Approximate values: calculated results with some random noise added.

The approximate HSE number for the transition level (2+/0) above E_v of the oxygen vacancy next to the oxygen vacancy (VO–VO) in monoclinic indium gallium zinc oxide InGaZnO4 (P2/m, long-range-ordered alloy) is about 3.01 eV.
Going by approximate HSE, the double acceptor level (-/2-) above E_v for a vacancy next to sulfur at a substitutional site (VC–SC) in diamond (C) should be 4.66 eV.
In approximate HSE, the double donor level (2+/+) above E_v associated with the nitrogen vacancy next to substitutional yttrium on the aluminum site (VN–YAl) in wurtzite AlN (P63mc) is about 1.2 eV.
For a hydrogen interstitial next to a fluorine interstitial (H_i–F_i) in wurtzite GaN (P63mc) (remark: F_i–H_i can rearrange into a lower defect), the approximate r²SCAN donor level (+/0) above E_v is -0.45 eV.
Our approximate r²SCAN estimate of the double donor level (2+/+) above E_v for substitutional iron on the gallium site next to substitutional arsenic on the nitrogen site (FeGa–AsN) in wurtzite GaN (P63mc) is -0.05 eV.
At the approximate r²SCAN level, the acceptor level (0/-) above E_v for interstitial carbon next to substitutional arsenic on the silicon site (C_i–As_Si) in 4H-SiC (P63mc) is 1.93 eV.
